Crystal	Functional	Result
Fm-3m Rb2O (111) deposited on Fm-3m PbSe (110)	ML-r²SCAN+rVV10 with HSE06 band edges	valence band offset of Rb2O with respect to PbSe 0.37 eV
I-42m Cu2ZnSiTe4 (001) deposited on Fm-3m BaF2 (110)	ML-r²SCAN+rVV10 with HSE06 band edges	valence band offset of Cu2ZnSiTe4 with respect to BaF2 4.97 eV
P41212 SiO2 (100) deposited on I4/mmm Ba2PbO4 (110)	ML-r²SCAN+rVV10 with HSE06 band edges	valence band offset of SiO2 with respect to Ba2PbO4 -1.76 eV
Fm-3m SrCl2 (110) deposited on C2/m As2Te3 (001)	ML-r²SCAN+rVV10 with HSE06 band edges	valence band offset of SrCl2 with respect to As2Te3 -2.66 eV
Fm-3m Na2Se (110) deposited on P63mc ZnO (10-10)	ML-r²SCAN+rVV10 with HSE06 band edges	valence band offset of Na2Se with respect to ZnO 0.70 eV
P-1 HfZrO4(001) [baddeleyite (001)] on R-3m Bi2Se3(0001)	ML-r²SCAN+rVV10 with HSE06 band edges	valence band offset of HfZrO4 with respect to Bi2Se3 -2.20 eV
Fm-3m ThO2(110) on Fd-3m Si(111)	ML-r²SCAN+rVV10 with HSE06 band edges	valence band offset of ThO2 with respect to Si -3.54 eV
Fm-3m Li2Te (111) deposited on R-3m Sb2Te3 (0001)	ML-r²SCAN+rVV10 with HSE06 band edges	valence band offset of Li2Te with respect to Sb2Te3 -0.02 eV
Fm-3m KF (100) deposited on Fm-3m Rb2TeCl6 (111)	ML-r²SCAN+rVV10 with HSE06 band edges	valence band offset of KF with respect to Rb2TeCl6 -1.68 eV
Fm-3m Cs2SnCl6 (110) deposited on F-43m CdSe (110)	ML-r²SCAN+rVV10 with HSE06 band edges	valence band offset of Cs2SnCl6 with respect to CdSe -2.45 eV
P3121 Te (10-10) deposited on Ima2 Sr2In2O5 (100)	ML-r²SCAN+rVV10 with HSE06 band edges	valence band offset of Te with respect to Sr2In2O5 1.16 eV
Fd-3m La2Zr2O7 (110) deposited on Fm-3m CsH (111)	ML-r²SCAN+rVV10 with HSE06 band edges	valence band offset of La2Zr2O7 with respect to CsH -2.19 eV